Q: What does ML-r²SCAN+rVV10 give for amorphous Sr46Al27B27 oxide (remark: a learned potential made the glass)?
A: The ΔEf is -3.11 eV per atom.

Q: What does ML-r²SCAN with hybrid band edges give for amorphous Al0.7Ca0.3O1.35 on 4H-SiC (remark: a learned potential made the glass; this method failed a lab check)?
A: The conduction band offset of the insulator with respect to the semiconductor is 0.78 eV.